Estimates, from a fitted model

For each compound: ML-estimated fundamental band gap [eV]; ML-estimated Debye temperature [K]; ML-estimated dielectric constant; ML-estimated heat of formation [eV/atom]; ML-estimated bulk modulus [gigapascals]
KCdPO₄: 5.0, 352, 8.3, -2.32, 56
GeO [P63/mmc]: 2.2, 357, 13.2, -1.40, 32.9
Ag0.85Cu0.15YSnS4: 1.5, 248, 14.0, -1.11, 64
KNb₃(GeS₆)₂: 1.8, 244, 15.6, -0.85, 26.6
NaHfAsS₄: 2.2, 219, 16.5, -1.12, 27.1
Ba₃Li₂(GeS₄)₂: 3.3, 262, 11.3, -1.59, 38.6
Li₂ZnSi₀.₉₅Ge₀.₀₅O₄: 6.0, 590, 6.8, -2.60, 94
RbCeCdSe₃ [Cmcm, No. 63]: 2.3, 169, 10.2, -1.59, 25.8